Surrogate-model predictions

According to surrogate HSE, La on Al's site next to Li on Al's site in alpha-Al2O3 [R-3c] has a binding energy (positive if they attract) (La_Al(0) + Li_Al(0) → La_Al–Li_Al(0)) of 1.46 eV.
At the ML-predicted HSE level, a pair made of a Se-for-O substitution and a C-for-Hf substitution in o-HfO₂ [Pca2₁] shows a binding energy (positive if they attract) (between neutral defects) of 2.38 eV.
At the ML-predicted HSE level, La on Zr's site next to Zn on Zr's site in monoclinic ZrO2 [P21/c] shows a binding energy (positive if they attract) (between neutral defects) of 1.44 eV.